Properties predicted by machine learning for materials that may not exist (not simulated directly)

We ran ML-r2SCAN+rVV10 on a film of P21/c TaON(100) on Pnma BaCu2Se2(100) (remark: this method failed a lab check) and found that its work of separation is 1.02 J/m². When a film of Fm-3m LiCl(100) on Pmc21 ScAlN2(100) [wurtzite (11-20)], fit 2 is calculated with ML-r2SCAN+rVV10 (remark: this method failed a lab check), the work of separation is 0.86 J/m².